A machine-learned model estimated all of the following values to approximate the stated functional; they are not calculations or measurements. Some random noise has been added.

With the ML-predicted DFT-r2SCAN functional, the segregation energy for an interstitial Ti atom at the Si (001) face beneath a layer of VGe₂ (remark: an idealized interface) works out to -1.5 eV.
Based on ML-predicted DFT-r2SCAN, the segregation energy (best interface site versus semiconductor bulk, negative values favour pile-up) for the PdGe/Si (111) interface with interstitial C (remark: an idealized interface) is estimated at -1.4 eV.
The entry for the RhGe/Si (001) heterointerface hosting an extra Li atom between lattice sites (remark: an idealized interface) records the ML-predicted DFT-r2SCAN interfacial segregation energy (energy at the preferred interface site, taking the semiconductor interior as zero) as -0.8 eV.
Based on ML-predicted DFT-r2SCAN, the interface segregation energy (lowest-energy interface site minus semiconductor bulk site) for C on the Si sublattice sitting between the Lu film and the Si (110) surface (remark: an idealized interface) is estimated at -0.5 eV.
Estimated dopant segregation energy for the Pt interstitial at the plane of contact between Sr₅Ge₃ (relaxed from COD 8101451) and Si (110) (remark: an idealized interface) (ML-predicted DFT-r2SCAN): about -2.70 eV.
Based on ML-predicted DFT-r2SCAN, the segregation energy (minimum dopant energy over interface sites minus its energy within the semiconductor) for one O atom in an interstitial position where YPb₂ meets Si (001) (remark: an idealized interface) is estimated at -0.9 eV.
The bulk-to-interface transfer energy (dopant energy at the best interface site minus that in the semiconductor) obtained with ML-predicted DFT-r2SCAN for the Pt interstitial at the interface that Si (111) forms with PdTe (remark: an idealized interface) is about -1.7 eV.
Density functional theory with ML-predicted DFT-r2SCAN puts the bulk-to-interface segregation energy for Ag at an interstitial site in the interfacial region of Cr₃Si/SiGe (110) (remark: an idealized interface) at about -2.4 eV.
For Eu on Ge (001) with S on the Ge sublattice at the interface (remark: an idealized interface), ML-predicted DFT-r2SCAN gives the interfacial segregation energy (energy at the preferred interface site, taking the semiconductor interior as zero) as -5.46 eV.
Note on an interstitial Zn atom at the junction of Pd₅In₃ and Si (111) (remark: an idealized interface): solute segregation energy (energy with the dopant at its preferred interface site less that with it in the semiconductor) with ML-predicted DFT-r2SCAN is about -1.8 eV.
Method: ML-predicted DFT-r2SCAN; property: segregation energy (minimum dopant energy over interface sites minus its energy within the semiconductor); structure: Be on a host lattice site at an interface site in the ScPt/Si (111) stack (remark: an idealized interface); value: about -1.41 eV.
